formula	method	remark	conduction-band offset (insulator minus the semiconductor) [eV]
Nb₀.₈Al₀.₂O₂.₃ on GaAs	ML-r2SCAN with hybrid band edges	a learned potential made the glass; this method failed a lab check	0.70
amorphous Sc0.6Si0.4O1.46N0.16 on monolayer MoSe2	ML-r2SCAN with hybrid band edges	a learned potential made the glass; this method failed a lab check	2.16
Sr₀.₆Ge₀.₄O₁.₄ on Ga₂AsSb	ML-r2SCAN with hybrid band edges	a learned potential made the glass; this method failed a lab check	1.78
Ta₀.₇Y₀.₃O₂.₂ on Si	ML-r2SCAN with hybrid band edges	a learned potential made the glass; this method failed a lab check	0.90